A fitted model's guesses for known or invented materials.

When BiInSe$_{3}$ (P2$_{1}$/m) is calculated with ML-r²SCAN+rVV10, the predicted minimum direct band gap with spin-orbit coupling is 0.78 eV.